Machine-learning estimates for known or invented materials.

Formula, Symmetry, Theory, Remark, Result
glassy Sr31.9Hf16.4O25.9N25.9, -, ML-r2SCAN+rVV10, a learned potential made the glass, ΔEf -2.26 eV per atom
Hf2TiC3, "P-3m1, No. 164", ML-r2SCAN, -, plasma frequency 3.72 eV
NiGeF6, "R-3, No. 148", ML-r2SCAN+U, without LO-TO splitting, ω_max(Γ) 657 1/cm
ZrSn, "Pnma, No. 62", "ML-r2SCAN, quasi-harmonic to first order", -, mean linear thermal expansion coefficient at 300 K from r2SCAN 9.7 ppm/°C